Estimates from a network trained on simulations for known or invented materials (not first-principles results).

## MgKAs (space group P4/nmm, No. 129)
ML-r2SCAN+rVV10 results
highest zone-center longitudinal optical phonon frequency: 312 cm^-1

## MnCoS4 (space group P21/c, No. 14)
ML-r2SCAN meta-GGA results
66 component of the elastic stiffness tensor in Voigt notation: 86.4 GPa